Surrogate-model predictions

| compound | theory | work of separation (WoS) [J/m2] |
|---|---|---|
| YGe (010) (Cmcm) covered by TaB (010) (Cmcm) | ML-estimated r²SCAN+rVV10 | 3.5 |